V3Sn on InAlAs2(001) | ML-DFT (r2SCAN) | specific interfacial energy: 0.62 J m-2